Machine-learning estimates for materials that may not exist (not first-principles results).

PtTe2/ZnO(000-1) metal-semiconductor junction; ML-r2SCAN meta-GGA; interface energy: 1.12 J/m²
TiPt8/F-terminated diamond(110) metal-semiconductor junction; ML-r2SCAN meta-GGA; interface energy: -2.90 J/m²
Zr/β-Ga2O3(001) metal-semiconductor junction; ML-r2SCAN meta-GGA; interface energy: -5.11 J/m²
Pt3Pb/GaN(10-10) metal-semiconductor junction; ML-r2SCAN meta-GGA; interface energy: 0.96 J/m²
Ni3Ge/c-BN(001) metal-semiconductor junction; ML-r2SCAN meta-GGA; interface energy: 4.28 J/m²
NiSi/In2AsP(110) metal-semiconductor junction; ML-r2SCAN meta-GGA; interface energy: 1.20 J/m²
LaRh2 on Ge(110); ML-r2SCAN meta-GGA; interface energy: -0.31 J/m²
PdGa5/GaSb(110) metal-semiconductor junction; ML-r2SCAN meta-GGA; interface energy: 0.47 J/m²